| formula | symmetry | method | μ$_{0M}$ [T] |
|---|---|---|---|
| Mn6In3Cu27Re4Tc2 | R-3m | ML-DFT-r2SCAN | 0.003 |
| NiOs$_2$O$_6$ | P$\bar{3}$1m, #162 | ML-DFT-r2SCAN | 0.001 |
| EuTiZnInF11 | P-1 | ML-r²SCAN+rVV10 | 0.390 |
| CuPd$_2$F$_9$ | P321, #150 | ML-DFT-r2SCAN | 0.097 |